| crystal | space group | case | functional | IP [eV] |
|---|---|---|---|---|
| SnZnSiO5 | No. 52 | (001) slab, from the bulk band edges | ML-r2SCAN | 7.9 |